A fitted model's guesses (not first-principles results)

ML-r2SCAN+rVV10 gives lithiophosphate-structured Li3PO4(110) with a Sr(001) overlayer (remark: this method failed a lab check) a work of separation (WoS) of 0.41 J/m^2.
ML-r2SCAN+rVV10 predicts that tugarinovite-structured MoO2(−101) with a W(110) overlayer (remark: this method failed a lab check) has a work of separation (WoS) of 3.02 J/m^2.
ML-r2SCAN+rVV10 gives Ca-ended orthorhombic perovskite-structured CaZrO3(010) with a CuZn(110) overlayer (remark: this method failed a lab check) a work of separation (WoS) of 0.99 J/m^2.
ML-r2SCAN+rVV10 predicts that rock salt-structured NaF(001) with a Li(110) overlayer (remark: this method failed a lab check) has a work of separation (WoS) of 0.31 J/m^2.
ML-r2SCAN+rVV10 gives anti-CdI2-structured Nb2C(01−12) with a Ni(111) overlayer (remark: this method failed a lab check) a work of separation (WoS) of 3.91 J/m^2.
ML-r2SCAN+rVV10 gives Co(0001) on MoB(110) (α-MoB structure) (remark: this method failed a lab check) a work of separation (WoS) of 4.12 J/m^2.
ML-r2SCAN+rVV10 gives zircon-structured YVO4(110) with a Rh(111) overlayer (remark: this method failed a lab check) a work of separation (WoS) of 1.06 J/m^2.
ML-r2SCAN+rVV10 predicts that Ir(001) on Ga2O3(100) (β-gallia structure) (remark: this method failed a lab check) has a work of separation (WoS) of 1.15 J/m^2.
ML-r2SCAN+rVV10 gives orthorhombic perovskite-structured LaGaO3(010) with a Mo(110) overlayer (remark: this method failed a lab check) a work of separation (WoS) of 2.96 J/m^2.
ML-r2SCAN+rVV10 predicts that TiSi2(111) (C54 type) with a W(110) overlayer (remark: this method failed a lab check) has a work of separation (WoS) of 4.30 J/m^2.
ML-r2SCAN+rVV10 gives fluorite-structured CdF2(110) with a Mg(0001) overlayer (remark: this method failed a lab check) a work of separation (WoS) of 1.82 J/m^2.
ML-r2SCAN+rVV10 predicts that delafossite-structured CuAlO2(01−12) with a Cr(110) overlayer (remark: this method failed a lab check) has a work of separation (WoS) of 2.05 J/m^2.
ML-r2SCAN+rVV10 predicts that MnP-structured NiGe(210) with a Bi(0001) overlayer (remark: this method failed a lab check) has a work of separation (WoS) of 0.93 J/m^2.
ML-r2SCAN+rVV10 predicts that Al2O3(0001) (corundum type) with a Tl(0001) overlayer (remark: this method failed a lab check) has a work of separation (WoS) of 0.66 J/m^2.
ML-r2SCAN+rVV10 gives TiO2(001) (brookite type) with a La(111) overlayer (remark: this method failed a lab check) a work of separation (WoS) of 2.41 J/m^2.
ML-r2SCAN+rVV10 predicts that TiO2(100) (rutile type) with a Be(0001) overlayer (remark: this method failed a lab check) has a work of separation (WoS) of 0.96 J/m^2.
ML-r2SCAN+rVV10 predicts that fluorite-structured PbF2(111) with a Hf(0001) overlayer (remark: this method failed a lab check) has a work of separation (WoS) of 2.34 J/m^2.
ML-r2SCAN+rVV10 predicts that Fe(110) on TaSi2(0001) (C40 structure) (remark: this method failed a lab check) has a work of separation (WoS) of 4.77 J/m^2.
ML-r2SCAN+rVV10 gives C40-structured TaSi2(10−11) with a Ru(0001) overlayer (remark: this method failed a lab check) a work of separation (WoS) of 4.55 J/m^2.
ML-r2SCAN+rVV10 gives Ti-ended 211 MAX-structured Ti2AlN(0001) with a CoAl(110) overlayer (remark: this method failed a lab check) a work of separation (WoS) of 4.96 J/m^2.
ML-r2SCAN+rVV10 predicts that CuPd(110) on Sr-ended SrMoO3(001) (cubic perovskite structure) (remark: this method failed a lab check) has a work of separation (WoS) of 1.52 J/m^2.
ML-r2SCAN+rVV10 gives rock salt-structured TiC(110) with a Pd(001) overlayer (remark: this method failed a lab check) a work of separation (WoS) of 4.54 J/m^2.
ML-r2SCAN+rVV10 gives Cu(001) on O-ended PdCoO2(0001) (delafossite structure) (remark: this method failed a lab check) a work of separation (WoS) of 2.95 J/m^2.
ML-r2SCAN+rVV10 predicts that CrB-structured NbB(111) with an Ir(001) overlayer (remark: this method failed a lab check) has a work of separation (WoS) of 5.62 J/m^2.